Surrogate-model predictions

Cmcm ZrSi$_2$ (010)/I4$_1$/a CaWO$_4$ (001) interface by ML-estimated r²SCAN+rVV10 (remark: this method failed a lab check: work of separation) → work of separation per unit area 1.78 J/m2
Pnma FeB (210)/P2$_1$3 RuGe (110) interface by ML-estimated r²SCAN+rVV10 (remark: this method failed a lab check: work of separation) → work of separation per unit area 2.77 J/m2